Estimated by a model fitted to DFT

rutile germanium oxide, N(O)–Ti(Ge) pair
functional: ML-predicted HSE06
binding energy Eb (energy released on pairing) for neutral defects: -0.22 eV

CuAu-type In₀.₅Ga₀.₅As, Ti(In)–Clᵢ pair, ordered alloy
functional: estimated HSE06
remark: shallow levels aren't counted
transition level ε(0/+2) measured down from the CBM: 0.46 eV

germanium, Co hopping between interstitial positions, neutral
functional: surrogate r2SCAN
migration barrier: 0.15 eV

4H-SiC in P63mc, As on C's site next to vanadium (V, which isn't a vacancy) on Si's site
functional: ML-HSE06
binding energy Eb (energy released on pairing) for Fermi level in the middle of the gap: 0.8 eV

HfZrO4 in Pc, Cd on Hf's site next to Ti on Zr's site, an ordered alloy
functional: ML-predicted HSE06
binding energy Eb (energy released on pairing) for (Cd(Hf)-Ti(Zr))⁻¹ from Cd(Hf)⁻¹ + Ti(Zr)⁰: 0.28 eV

zinc-blende ZnS in F-43m, Be(Zn)–S(Zn) pair
functional: ML-predicted HSE06
binding energy Eb (energy released on pairing) for neutral defects: 0.3 eV

sinoite (disilicon dinitride oxide), La(Si)–O(N) pair
functional: estimated HSE06
binding energy Eb (energy released on pairing) for (La(Si)-O(N))⁻² from La(Si)⁻¹ + O(N)⁻¹: 0.64 eV

α-beryllia, Lu(Be)–Beᵢ pair
functional: surrogate HSE06
remark: shallow levels aren't counted
transition level ε(−1/+1) measured down from the CBM: 2.47 eV

yttrium oxyfluoride in R-3m, Hf hopping between interstitial positions, rhombohedral, +2 charge state
functional: surrogate r2SCAN
migration barrier: 1.89 eV

HfO2 in P21/c, Fe migration by the interstitial mechanism, monoclinic, charge +3
functional: ML-HSE06
migration barrier: 3.37 eV

bixbyite indium sesquioxide, Mo(In)–S(O) pair
functional: estimated HSE06
binding energy Eb (energy released on pairing) for (Mo(In)-S(O))⁺⁷ from Mo(In)⁺³ + S(O)⁺⁴: -3.21 eV

beta-gallia in C2/m, Crᵢ–Oᵢ pair
functional: ML-HSE06
binding energy Eb (energy released on pairing) for (Crᵢ-Oᵢ)⁺² from Crᵢ⁺² + Oᵢ⁰: 0.62 eV

aluminium oxide in C2/m, Ge hopping between interstitial positions, θ-phase, +2 charge state
functional: surrogate HSE06
migration barrier: 0.88 eV

2H-tungsten diselenide in P6₃/mmc, Li(W)–Te(Se) pair
functional: estimated HSE06
remark: shallow levels aren't counted
transition level ε(−1/0) measured from the VBM: 0.38 eV

aluminum nitride, As(Al)–V(Al) pair
functional: ML-HSE06
binding energy Eb (energy released on pairing) for (As(Al)-V(Al))⁺¹ from As(Al)⁺² + V(Al)⁻¹: 1.92 eV

monoclinic ZrO2 in P21/c, In on Zr's site next to interstitial Mn
functional: ML-estimated HSE06
remark: shallow levels aren't counted
transition level ε(0/+1) measured from the VBM: 2.97 eV

silicon, Oᵢ–Oᵢ pair
functional: surrogate HSE06
binding energy Eb (energy released on pairing) for (Oᵢ-Oᵢ)⁰ from Oᵢ⁰ + Oᵢ⁰: 0.64 eV

gallium(III) arsenide, In(Ga)–Niᵢ pair
functional: ML-HSE06
remark: shallow levels aren't counted
transition level ε(0/+1) measured from the VBM: 0.21 eV

wurtzite GaN in P63mc, Be on Ga's site next to Re on Ga's site
functional: ML-predicted HSE06
remark: shallow levels aren't counted
transition level ε(+1/+2) measured from the VBM: 1.12 eV

nickel disilicide in Fm-3m, V(Si)-mediated Cu(Si) diffusion, fluorite-type
functional: ML-r2SCAN
migration barrier: 1.66 eV

zinc telluride, W(Zn)–Y(Zn) pair
functional: ML-HSE06
binding energy Eb (energy released on pairing) for neutral defects: 0.75 eV

Y2O3 in Ia-3, Nb migration by the interstitial mechanism, bixbyite, charge +3
functional: ML-estimated r2SCAN
migration barrier: 2.12 eV

zinc(II) oxide, Ag(Zn)–Ge(Zn) pair
functional: ML-predicted HSE06
binding energy Eb (energy released on pairing) for Fermi level at the conduction band minimum: 0.91 eV

Ti in P63/mmc, Se migration by the vacancy mechanism, hcp, on Ti's site, paired with a vacancy of Ti
functional: estimated r2SCAN
migration barrier: 1.09 eV

indium(III) phosphide, Mo(In)–Sr(In) pair
functional: surrogate HSE06
binding energy Eb (energy released on pairing) for Fermi level at the conduction band minimum: 0.22 eV

cubic scandium(III) oxide, V(O)–Feᵢ pair
functional: ML-estimated HSE06
remark: shallow levels aren't counted
transition level ε(−2/−1) measured from the VBM: 5.55 eV

antiferrodistortive strontium titanium oxide, W(Sr)–Kᵢ pair
functional: ML-HSE06
binding energy Eb (energy released on pairing) for (W(Sr)-Kᵢ)⁺³ from W(Sr)⁺² + Kᵢ⁺¹: 0.12 eV

cadmium telluride, He hopping between interstitial positions, +2 charge state
functional: ML-HSE06
migration barrier: 0.73 eV

magnesia, Ag(Mg)–B(Mg) pair
functional: ML-HSE06
binding energy Eb (energy released on pairing) for neutral defects: 4.4 eV

zinc-blende ZnSe in F-43m, Zr on Zn's site next to interstitial C
functional: surrogate HSE06
binding energy Eb (energy released on pairing) for Fermi level at the valence band maximum: -0.68 eV

anatase (titania), Cl(O)–Mg(Ti) pair
functional: ML-estimated HSE06
remark: shallow levels aren't counted
transition level ε(−1/+1) measured from the VBM: 1.39 eV

α-quartz silicon dioxide, Cd(Si)–Hf(Si) pair
functional: ML-HSE06
binding energy Eb (energy released on pairing) for (Cd(Si)-Hf(Si))⁻² from Cd(Si)⁻² + Hf(Si)⁰: -0.06 eV